Within ML-r2SCAN, a solid solution of iodine in tungsten at a temperature of 400 K is found to have a ΔG_seg at grain boundaries of -2.37 eV.